Properties predicted by machine learning for known or invented materials (not simulated directly)

monoclinic Mn1 O6 Sr2 Ta1 [C2/m] by ML-r2SCAN+U → E_form -3.1 eV/atom
monoclinic O17 Rb3 Re6 S1 [C2/c] by ML-r2SCAN+rVV10 → E_form -1.8 eV/atom
rhombohedral Ag2 In1 Pd1 Pt1 [R3m] by ML-r2SCAN meta-GGA → E_form -0.3 eV/atom
monoclinic B12 Nb11 V1 [Pm] by ML-r2SCAN meta-GGA → E_form -0.8 eV/atom